Surrogate-model predictions

| Crystal | Theory | Remark | Result |
|---|---|---|---|
| La(001) on B-ended NbB2(0001) (aluminium diboride structure) | ML-estimated r²SCAN+rVV10 | this method has passed no lab check, and failed one on pairs that react | reversible work per unit area to separate the interface into two free surfaces 3.96 J m⁻² |
| Au(111) on a Ba2TiO4(001) substrate | ML-estimated r²SCAN+rVV10 | this method failed a lab check: work of separation | work per unit area to separate the interface into two free surfaces 0.7 J m⁻² |
| VIr3(110) on a BiTaO4(010) substrate | ML-estimated r²SCAN+rVV10 | this method failed a lab check: work of separation | work per unit area to separate the interface into two free surfaces 1.72 J m⁻² |
| SrTiN2(001) on a Sb2S3(100) substrate | ML-estimated r²SCAN+rVV10 | - | work per unit area to separate the interface into two free surfaces 0.61 J m⁻² |
| tetragonal HfO2(001) on a KZnF3(100) substrate | ML-estimated r²SCAN+rVV10 | - | work per unit area to separate the interface into two free surfaces 1.35 J m⁻² |
| tetragonal PbTiO3(210) on a RbNdS2(10-14) substrate | ML-estimated r²SCAN+rVV10 | - | work per unit area to separate the interface into two free surfaces 1.28 J m⁻² |
| Bi3Se4(0001) on a TiSi2(010) [Fddd] substrate | ML-estimated r²SCAN+rVV10 | - | work per unit area to separate the interface into two free surfaces 1.37 J m⁻² |
| TbMg(110) on a CdP2(110) substrate | ML-estimated r²SCAN+rVV10 | this method failed a lab check: work of separation | work per unit area to separate the interface into two free surfaces 1.76 J m⁻² |
| ZrN(100) on a RbPrSe2(10-11) substrate | ML-estimated r²SCAN+rVV10 | this method failed a lab check: work of separation | work per unit area to separate the interface into two free surfaces 0.48 J m⁻² |
| Hf5Si3(10-10) on a Si(100) substrate | ML-estimated r²SCAN+rVV10 | this method failed a lab check: work of separation | work per unit area to separate the interface into two free surfaces 3.3 J m⁻² |
| P42/nmc Nb4O5(201) on P2/c ZnWO4(110) | ML-estimated r²SCAN+rVV10 | this method failed a lab check: work of separation | work per unit area to separate the interface into two free surfaces 1.79 J m⁻² |
| NiSi(011) on a NiSb(10-10) substrate | ML-estimated r²SCAN+rVV10 | - | work per unit area to separate the interface into two free surfaces 2.37 J m⁻² |
| ScPt(111) on an Y5Si3(0001) substrate | ML-estimated r²SCAN+rVV10 | - | work per unit area to separate the interface into two free surfaces 3.17 J m⁻² |
| HfN(100) on a TaN(10-10) [P-6m2] substrate | ML-estimated r²SCAN+rVV10 | - | work per unit area to separate the interface into two free surfaces 2.59 J m⁻² |
| RuAl(110)–HfSi(210) interface | ML-estimated r²SCAN+rVV10 | this method has passed no lab check, and failed one on pairs that react | reversible work per unit area to separate the interface into two free surfaces 3.85 J m⁻² |
| P63/mmc TaS2(0001) on Fm-3m K2PtCl6(100) | ML-estimated r²SCAN+rVV10 | this method failed a lab check: work of separation | work per unit area to separate the interface into two free surfaces 0.2 J m⁻² |